# Values estimated by a neural network for known or invented materials

compound & space group & theory & absorption of a small sphere in water (400 to 700 nm) [μm²/μm³] \\
\hline
hexagonal Ba2Mg6In3 & P-62m, no. 189 & ML-DFT-r2SCAN & 19.6 \\